# Surrogate-model predictions for real and hypothetical materials

monoclinic Ge₄Hf₅O₁₈ [C2/c, monoclinic]; ML-r2SCAN (remark: without LO-TO splitting); highest zone-center phonon 888 cm⁻¹
hexagonal Ba₄Ca₂At₃I₉ [P6̄2m, hexagonal]; ML-r2SCAN+rVV10 (remark: without LO-TO splitting); highest zone-center phonon 185 cm⁻¹
K2ZrF6 [I4/mcm]; ML-r2SCAN (remark: without LO-TO splitting); highest zone-center phonon 554 cm⁻¹
trigonal ZnMo₂O₅ [P3m1, trigonal]; ML-r2SCAN+U (remark: without LO-TO splitting); highest zone-center phonon 790 cm⁻¹